Estimated by a model fitted to DFT

Within estimated r2SCAN+rVV10, a P(010)/MgAl$_2$Se$_4$(0001) stack is found to have a separation work of 0.23 J m⁻².

Within estimated r2SCAN+rVV10, B$_2$O$_3$(01−11) covered by Ir(001) (remark: this method failed a lab check: a work of adhesion's change between two substrates) is found to have an ideal work of separation (W$_{sep}$) of 0.48 J m⁻².

Within estimated r2SCAN+rVV10, P213 CoSi(100) on Im-3m Li(100) is found to have a separation work of 2.11 J m⁻².

a ZrIr$_3$(100)/Os(10-11) stack was studied in estimated r2SCAN+rVV10, where its separation work equals 6.03 J m⁻².